| Compound | Space group | Functional | Estimated energy gap [eV] |
|---|---|---|---|
| rhombohedral Ba3O8Ta2 | R-3m, #166 | ML-r²SCANh | 6.03 |